Note: every value here is a machine-learned estimate of the named method's result; none was calculated or measured. Some random noise has been added.

The relaxed adhesion energy (work per area to split the interface, minimized over which surface keeps the impurity) obtained with estimated r2SCAN for the Au(111)/rhombohedral oxyfluoride-type YOF(0001) interface after the addition of F at an areal density of 10.1 nm^-2 (remark: not checked against measurements) is 0.78 J/m².
The estimated r2SCAN+rVV10 number for the interfacial work of separation (both surfaces relaxed, impurity retained by the one that binds it more strongly) of the interface between Co(0001) and molybdenum disilicide-type MoSi2(001) containing F impurities at 1.3e15 cm⁻² (remark: this method has passed no lab check, and failed one on pairs that react) is 0.57 J/m².
The estimated HSE06 result for the pair dissociation energy (energy needed to split the neutral pair into isolated neutral defects) of interstitial N and one Nb atom in place of a host Ce atom side by side in CeO2 (Fm-3m) is 3.03 eV.
Estimated r2SCAN predicts the interface segregation energy (referenced to the dopant inside the semiconductor, negative if the best interface site attracts it) for Co at an interstitial site located at the SiGe(001)/amorphous HfO1.22N0.52 boundary (remark: an idealized interface; a learned potential made the glass) to be -0.6 eV.
For a defect pair in silicon with Ag on the Si sublattice next to interstitial O, the pair stabilization energy (energy saved by combining two neutral defects into a neutral complex) expected from estimated HSE06 is 0.4 eV.
For Si (Fd-3m) containing an extra C atom between lattice sites attached to the C2V cluster, the interstitial binding energy (relative to the existing neutral cluster and a distant neutral interstitial, positive if bound) expected from estimated HSE06 is 3.3 eV.
Estimated relaxed work of separation (impurity left on the energetically preferred surface) for the Tl(0001)/MoB2(01-12) (rhombohedral MoB2 structure) boundary decorated with 4.6 F atoms per square nanometre (remark: this method has passed no lab check, and failed one on pairs that react) (estimated r2SCAN+rVV10): 1.2 J/m2.
If estimated r2SCAN+rVV10 is used for Co(0001)/spinel-type MgGa2O4(001) with 1.0e15 N atoms per square centimetre between film and substrate (remark: this method failed a lab check: a work of adhesion's change between two substrates), the resulting relaxed work of separation (cost per unit area of detaching the film, with the impurity on the more favourable face) is 0.4 J/m².
What does estimated HSE06 give for the trapping energy (energy released when the neutral cluster binds one more neutral interstitial) of the Mn interstitial held at a vacancy with four Ga on neighbouring lattice sites in Si? about 2.3 eV.
Question: For a single F interstitial at the interface between Bi and SiGe(001) (remark: an idealized interface), what is the dopant segregation energy (positive if the dopant prefers the semiconductor interior to every interface site) in estimated r2SCAN? Answer: -1.1 eV.
Going by estimated HSE06, the defect-pair binding energy (all species neutral, positive for attraction) for the Nb interstitial adjacent to the Cl-on-C substitution in 4H-SiC should be about 1.7 eV.
At the estimated r2SCAN level, the film-substrate work of separation (including relaxation, with the impurity remaining on the surface where it is more stable) for W(110) deposited over 1.3e15 B atoms per square centimetre on Sr-ended cubic perovskite-type SrVO3(001) (remark: not checked against measurements) is 1.32 J/m².
Based on estimated HSE06, the pair binding energy (neutral charge states, negative if unbound) for germanium with one Nb atom in an interstitial position sitting right next to a substitutional Na atom is estimated at 2.7 eV.
With estimated r2SCAN, the segregation energy per dopant atom for the W interstitial sitting between the Rh film and the Si(111) surface (remark: an idealized interface) is -2.5 eV.
The estimated r2SCAN+rVV10 prediction for the film-substrate work of separation (including relaxation, with the impurity remaining on the surface where it is more stable) of an interface holding 8.1 atoms/nm² of Si between Ba(110) and bixbyite-type Sc2O3(110) (remark: this method failed a lab check: a work of adhesion's change between two substrates) is 1.0 J/m².
Here the binding energy (neutral pair relative to its separate neutral parts, positive if bound) for Si (Fd-3m) with an extra C atom between lattice sites sitting right next to Mo at an interstitial site is given by estimated HSE06 as 1.3 eV.
We consider SiGe with a single Ge vacancy sitting right next to the Li_Ge substitutional defect, for which the estimated HSE06 complex binding energy (sum of the two neutral formation energies minus that of the neutral pair) is 2.07 eV.
With the estimated HSE06 functional, the defect binding energy (pair and separate parts all uncharged, positive means bound) for the Nb-on-Si substitution with the In_Ge substitutional defect as its nearest neighbour in SiGe works out to 1.08 eV.
